These calculated values have been blurred a little, so none is exact

## AlN [#186], nickel hopping between interstitial positions, wurtzite, doubly positive, unpaired electrons: 2
approximate hybrid DFT (HSE06) results
migration barrier in the (0 0 1) plane: 2.34 eV

## Ga$_{2}$O$_{3}$ [#12], vacancy-mediated sulfur diffusion on the oxygen sublattice, β-phase, doubly positive
approximate DFT (r2SCAN) results
migration barrier along [0 1 0]: 1.95 eV